Surrogate-model predictions

Formula & Space group & Case & Theory & Result \\
\hline
2H-WSe2 & - & lutetium on the tungsten site paired with a nickel atom at an interstitial site & surrogate HSE06 & binding energy for E_F pinned at the valence band's top 0.51 eV \\
In0.5Ga0.5As, with In and Ga in alternate (001) planes (the real alloy is mostly random) & - & Ta on Ga's site next to interstitial H & ML-estimated HSE06 & binding energy (positive if they attract) (Ta_Ga(0) + H_i(+1) → Ta_Ga–H_i(+1)) 0.37 eV \\
bixbyite In2O3 & - & H interstitial next to substitutional S on the O site & surrogate HSE06 & binding energy of the complex formed via S_O(+6) + H_i(+1) → S_O–H_i(+7) -1.63 eV \\
zinc-blende GaAs & - & nearest-neighbour pair of a single Al atom replacing Ga and the Ga_As substitutional defect & ML-estimated HSE06 & binding energy of the pair in charge state +1 0.18 eV \\
HfZrO4 & Pc & In_Zr-V_Hf pair, an ordered alloy & surrogate HSE06 & binding energy of the pair in charge state 0 0.82 eV \\
anatase O$_{2}$Ti & #141 & oxygen-site nitrogen adjacent to the vanadium interstitial & surrogate HSE06 hybrid DFT & binding energy (positive if they attract) (N_O(-1) + vanadium_i(+1) → N_O–vanadium_i(0)) 0.5 eV \\
w-AlN & - & Br on N's site next to a vacancy of N & estimated HSE06 & binding energy of the complex formed via Br_N(+2) + v_N(+3) → Br_N–v_N(+5) -1.88 eV \\
bulk 2H-WS2 & - & nearest-neighbour pair of interstitial S and B substituting for W & ML-estimated HSE06 & binding energy for E_F pinned at mid-gap 0.87 eV \\
zinc-blende CdTe & F-43m & nearest-neighbor pair of substitutional N on the Te sublattice and Al replacing a Cd atom & ML-estimated HSE06 & binding energy at E_F = the conduction band's bottom 0.53 eV \\
beta-Ga2O3 & C2/m & one Ca atom in place of a host Ga atom paired with one Cu atom in place of a host Ga atom at nearest-neighbour distance & ML-estimated HSE06 & neutral complex dissociation energy 0.66 eV \\
tetragonal SrTiO3 & - & nearest-neighbour configuration of Fe on the Ti sublattice and substitutional Ba on the Ti site & ML-estimated HSE06 & neutral-state association energy 0.42 eV \\
beta-Si3N4 & - & one Ga atom in place of a host Si atom next to P occupying one Si site & ML-HSE06 & binding energy for all-neutral constituents 4.95 eV \\
polar orthorhombic HfO2 & - & nearest-neighbour configuration of Sr substituting for Hf and Mo occupying one Hf site & ML-predicted HSE06 & energy gain upon Mo_Hf(0) + Sr_Hf(-2) → Mo_Hf–Sr_Hf(-2) 0.15 eV \\
rhombohedral LaAlO3 & - & O at an interstitial site adjacent to a single La vacancy & ML-predicted HSE06 & E_B (neutral) 2.56 eV \\
InGaZnO4 & P2/m & one Si atom in place of a host Ga atom with B substituting for In as its nearest neighbour, an ordered alloy & ML-estimated HSE06 & binding energy (positive if they attract) (B_In(+1) + Si_Ga(+1) → B_In–Si_Ga(+2)) -0.04 eV \\
ZB InP & - & nearest-neighbor pair of interstitial nickel and cadmium on the indium site & estimated HSE06 & pair binding energy for a Fermi level at the conduction band's bottom 0.19 eV \\
hexagonal La2O3 & - & Al_La-Mn_i complex & ML-estimated HSE06 & binding energy (attraction positive) for Al_La(0) + Mn_i(0) → Al_La–Mn_i(0) 0.7 eV \\
beta-SiC & - & vanadium at an interstitial site next to Si-site Al & ML-estimated hybrid DFT (HSE06) & binding energy (positive if they attract) (Fermi level at the valence band's top) 1.71 eV \\
α-quartz SiO2 & - & Ge on Si's site next to Se on O's site & ML-HSE06 & binding energy of the pair in charge state +2 0.73 eV \\
zircon-type ZrSiO4 & - & Ti-on-Zr substitution next to Sc substituting for Zr & estimated HSE06 & E_B (neutral) 0.11 eV \\
cubic AlAs & - & nearest-neighbor pair of a Zr_Al substitution and W replacing an Al atom & estimated HSE06 & reaction energy gain for W_Al(0) + Zr_Al(+1) → W_Al–Zr_Al(+1) 0.28 eV \\
sphalerite ZnTe & - & complex of Li replacing a Zn atom and interstitial Fe & ML-estimated HSE06 & complex binding energy for total charge 0 0.57 eV \\
SiGe, ordered as zinc blende (the real alloy is random) & - & substitutional As on the Si sublattice paired with a Cr_i interstitial & ML-estimated HSE06 & complex binding energy for total charge +2 -0.24 eV \\
germanium & - & nearest-neighbour configuration of a single C atom replacing Ge and an extra Na atom between lattice sites & ML-predicted HSE06 & energy gain upon C_Ge(0) + Na_i(+1) → C_Ge–Na_i(+1) -0.13 eV \\